formula; symmetry; method; static dielectric constant ε_0
ZrSe2S; P2_1/m, #11; ML-r2SCAN; 13.5
CsMnBr3; R-3m; ML-r²SCAN+U+rVV10 and HSE06; 7.8
InBr3; R-3, #148; ML-r²SCAN+U+rVV10 and HSE06; 6.6
Eu2BrCl3; Pbcn; ML-r²SCAN and HSE06; 9.0